Machine-learning estimates, not calculations

Formula & Theory & Remark & Work of separation [J/m²] \\
\hline
hexagonal Ti$_{2}$GaC(0001)/cubic Cu$_{3}$VSe$_{4}$(100) junction & estimated r2SCAN+rVV10 & this method failed a lab check: work of separation & 2.64 \\
orthorhombic Cu$_{2}$SnTe$_{3}$(101)/cubic TiRe(110) junction & estimated r2SCAN+rVV10 & - & 2.77 \\
cubic V(110)/rhombohedral SrNiF$_{6}$(10$\bar{1}$0) junction & estimated r2SCAN+rVV10 & this method failed a lab check: work of separation & 5.08 \\
rhombohedral Ti$_{5}$Al$_{2}$C$_{3}$(0001)/cubic ScPt$_{3}$(111) junction & estimated r2SCAN+rVV10 & - & 4.8 \\
hexagonal Cr$_{2}$AlC(0001)/tetragonal TiAl$_{3}$(101) junction & estimated r2SCAN+rVV10 & - & 4.35 \\
hexagonal Ti$_{2}$AlN(0001)/tetragonal AgGaTe$_{2}$(101) junction & estimated r2SCAN+rVV10 & this method failed a lab check: work of separation & 2.86 \\
orthorhombic Pd$_{3}$Te$_{2}$(021)/cubic Nb(100) junction & estimated r2SCAN+rVV10 & - & 3.96 \\
cubic ScAs(100)/orthorhombic TiSi(001) junction & estimated r2SCAN+rVV10 & - & 1.33 \\
rhombohedral AgInO$_{2}$(01$\bar{1}$2)/cubic YPtSb(100) junction & estimated r2SCAN+rVV10 & - & 1.62 \\
cubic ZrO$_{2}$(111)/cubic BP(111)A junction & estimated r2SCAN+rVV10 & - & 1.6 \\
orthorhombic YSi(010)/orthorhombic Pt$_{3}$Ge$_{2}$(001) junction & estimated r2SCAN+rVV10 & - & 2.3 \\
tetragonal TiAlN$_{2}$(001) [rock salt (100)]/cubic CoSi$_{2}$(110) junction & estimated r2SCAN+rVV10 & - & 2.49 \\
cubic VTc(111)/monoclinic Ba$_{2}$Bi$_{2}$O$_{5}$(10$\bar{1}$) junction & estimated r2SCAN+rVV10 & this method failed a lab check: work of separation & 2.74 \\
cubic Au(110)/cubic YSe(100) junction & estimated r2SCAN+rVV10 & - & 2.01 \\
hexagonal CdS(10$\bar{1}$0)/orthorhombic BaCl$_{2}$(001) junction & estimated r2SCAN+rVV10 & - & 0.44 \\
Im-3m W(100) on P2/c ScTaO4(010) & estimated r2SCAN+rVV10 & this method failed a lab check: work of separation & 2.11 \\
orthorhombic CsS(010)/cubic Cu$_{2}$O(111) junction & estimated r2SCAN+rVV10 & - & 0.85 \\
orthorhombic Ag$_{3}$Sn(100)/rhombohedral B$_{6}$P(01$\bar{1}$2) junction & estimated r2SCAN+rVV10 & this method failed a lab check: work of separation & 2.13 \\
Fm-3m ThN(111) on Fm-3m Ca(110) & estimated r2SCAN+rVV10 & - & 1.74 \\
Fm-3m PbS(111) on P42/mnm SnO2(100) & estimated r2SCAN+rVV10 & - & 0.42 \\
Ag(001)–Ta$_{2}$O$_{5}$(111) interface & estimated r2SCAN+rVV10 & this method failed a lab check: a work of adhesion's change between two substrates & 0.61 \\
Ga(010)–WO$_{3}$($\bar{1}$01) interface & estimated r2SCAN+rVV10 & this method failed a lab check: a work of adhesion's change between two substrates & 0.89 \\
hexagonal CoSn(10$\bar{1}$0)/cubic CoAl(110) junction & estimated r2SCAN+rVV10 & - & 3.11 \\
Pnma NdScO3(101) on Pnma CsPbBr3(010) & estimated r2SCAN+rVV10 & - & 1.07 \\
F-43m GaSb(110) on I-42d ZnGeP2(110) & estimated r2SCAN+rVV10 & - & 0.93 \\
hexagonal LaCu$_{2}$(10$\bar{1}$1)/tetragonal SrAu$_{2}$O$_{4}$(100) junction & estimated r2SCAN+rVV10 & this method failed a lab check: work of separation & 4.17 \\
I4/mcm Mo5Si3(110) on Pn-3m Ag2O(100) & estimated r2SCAN+rVV10 & this method failed a lab check: work of separation & 3.96 \\
I41/amd Mo2N(100) on P21/m HfTe3(001) & estimated r2SCAN+rVV10 & - & 1.41 \\
cubic VTc(110)/tetragonal GeO$_{2}$(100) junction & estimated r2SCAN+rVV10 & this method failed a lab check: work of separation & 3.7 \\
trigonal MgBr$_{2}$(0001)/orthorhombic Ag$_{2}$GeS$_{3}$(010) junction & estimated r2SCAN+rVV10 & - & 0.22 \\
rhombohedral NaN$_{3}$(01$\bar{1}$2)/orthorhombic BaI$_{2}$(101) junction & estimated r2SCAN+rVV10 & - & 0.4 \\
I41/amd Mo2N(100) on Pnma Sr2Ge(001) & estimated r2SCAN+rVV10 & this method failed a lab check: work of separation & 1.63 \\